Rough figures, taken from calculations and perturbed at random

Formula, System, Functional, Remark, "E_b (neutral defects, positive = bound) [eV]"
gallium(III) nitride (GaN), F_i–As_N, approximate HSE06, As_N–F_i can rearrange into a lower defect; F_i can rearrange into a lower defect, 0.68